At 300 K, Cd₃SeTe₂ has an ML-estimated atomic volume of 32.8 Å³ per atom.
The ML-estimated atomic volume of BeB₃P₄Ag equals 13.43 Å³.